To the reader: each result here is what a machine-learned model estimates the named functional would give, not a calculation or measurement. Some random noise has been added.

The ML-estimated r²SCAN number for the work of separation (relaxed, with the impurity staying on whichever surface gives the lower energy) of the In(101)/rock salt-type VN(001) junction incorporating Al at 0.43 monolayer coverage (remark: not checked against measurements) is 1.11 J/m2.
The entry for Ba(110) on TaN-ended ε-Fe2N-type Ta2N(10-11) with 7.1 atoms of H per square nanometre trapped beneath the film (remark: this method has passed no lab check, and failed one on pairs that react) records the ML-estimated r2SCAN+rVV10 relaxed work of adhesion as about 1.9 J/m2.
Next is Mo(110) bonded to HfO2(101) (tetragonal zirconia type) with Zr impurities at 1.2e15 cm⁻² in between (remark: not checked against measurements), where ML-estimated r²SCAN puts the relaxed film-substrate work of separation at 1.77 J/m2.
For the relaxed separation work (lower of the values for leaving the impurity on the film or on the substrate) for an interface holding 7.6e14 atoms/cm² of S between Co(0001) and Ta-ended TaN(10-11) (tungsten carbide type) (remark: this method has passed no lab check, and failed one on pairs that react), the ML-estimated r2SCAN+rVV10 value is 2.1 J/m2.
Applied to In(101) deposited over 3/4 ML of O on anti-anatase-type Mo2N(100) (remark: not checked against measurements), ML-estimated r²SCAN gives the work of separation (relaxed, with the impurity staying on whichever surface gives the lower energy) as about 1.0 J/m2.
With the ML-estimated r²SCAN functional, the relaxed work of separation (cost per unit area of detaching the film, with the impurity on the more favourable face) for Pt(001) deposited over 4.4 atoms of Cr per square nanometre on delafossite-type PdCoO2(01-12) (remark: not checked against measurements) works out to 2.1 J/m2.
When Os(0001) on B-ended aluminium diboride-type NbB2(0001) with 3.4 atoms/nm² of Al between them (remark: not checked against measurements) is treated with ML-estimated r²SCAN, the relaxed separation work (lower of the values for leaving the impurity on the film or on the substrate) is 1.6 J/m2.
The ML-estimated r²SCAN data give the relaxed film-substrate work of separation for Ag(001) bonded to olivine-type BeAl2O4(100) with 2.1e14 atoms/cm² of Cl in between (remark: not checked against measurements) as 0.44 J/m2.
According to ML-estimated r²SCAN, the relaxed work of separation (impurity left on the energetically preferred surface) for the Bi(0001)/wurtzite-type AlN(10-10) interface after the addition of N at 1.50 monolayer coverage (remark: not checked against measurements) equals 0.0 J/m2.
Note on a film of NiAl(110) on Si-ended 312 MAX-type Ti3SiC2(0001) with O impurities at 3.4e14 cm⁻² at the interface (remark: this method has passed no lab check, and failed one on pairs that react): relaxed work of separation (impurity left on the energetically preferred surface) with ML-estimated r2SCAN+rVV10 is 2.18 J/m2.
Method: ML-estimated r²SCAN; property: relaxed adhesion energy (work per area to split the interface, minimized over which surface keeps the impurity); structure: Cd(0001) bonded to rock salt-type HfC(001) with 6.5 atoms of C per square nanometre in between (remark: not checked against measurements); value: about 1.24 J/m2.
The work of adhesion (energy per area to part the interface into relaxed surfaces, leaving the impurity where the energy is lower) obtained with ML-estimated r2SCAN+rVV10 for a film of Zn(0001) on V-ended A15-type V3Si(111) with Ti at 1/3 monolayer coverage at the interface (remark: this method has passed no lab check, and failed one on pairs that react) is 3.2 J/m2.
